Neural-network predictions for possibly hypothetical materials:

ML-r2SCAN+rVV10 gives Pd(100) on top of TiSi(001) a shortest distance across the interface of 2.28 Å. ML-r2SCAN+rVV10 predicts that PbBrF(001) on top of BaAu2O4(110) has a shortest distance across the interface of 2.13 Å. ML-r2SCAN+rVV10 gives V(100) on top of GeSb2Te4(0001) a shortest distance across the interface of 2.63 Å. ML-r2SCAN+rVV10 predicts that AlTi4N3(0001) on top of c-BN(110) has a shortest distance across the interface of 2.04 Å. ML-r2SCAN+rVV10 gives YCo5(0001) on top of SnO2(100) a shortest distance across the interface of 1.95 Å. ML-r2SCAN+rVV10 gives Pm-3m LaAlO3(110) on Pnma YScO3(001), fit 4 a shortest distance across the interface of 1.95 Å. ML-r2SCAN+rVV10 predicts that Al(111) on top of BaNb4O6(001) has a shortest distance across the interface of 1.95 Å. ML-r2SCAN+rVV10 predicts that BeO(0001)A on top of TiO2(101) (I4_1/amd) has a shortest distance across the interface of 1.59 Å.